Estimated by a model fitted to DFT

* SnO2 (P42/mnm), S migration by the vacancy mechanism, rutile, on O's site, paired with a vacancy of O, charge 0: surrogate HSE migration barrier 3.21 eV
* rhombohedral YOF, diffusion of the Be_Y-V_Y complex, q=-4: ML-estimated HSE migration barrier 2.44 eV
* NiSi2 (Fm-3m), W migration by the vacancy mechanism, fluorite-type, on Ni's site, paired with a vacancy of Ni: ML-r²SCAN migration barrier 3.43 eV
* β-Ga2O3, P_i diffusion, q=-1: ML-r²SCAN migration barrier 1 eV
* CoSi2 (Fm-3m), Se migration by the vacancy mechanism, fluorite-type, on Si's site, paired with a vacancy of Si: estimated r²SCAN migration barrier 1.82 eV
* ordered ferroelectric Hf0.5Zr0.5O2, Cr_i diffusion, q=0: ML-estimated HSE migration barrier 1.96 eV
* zinc-blende ZnS, diffusion of the Mo_Zn-V_Zn complex, q=-2: ML-estimated r²SCAN migration barrier 1.67 eV
* diamond-cubic Si, C_i diffusion, q=-1: estimated r²SCAN migration barrier 0.5 eV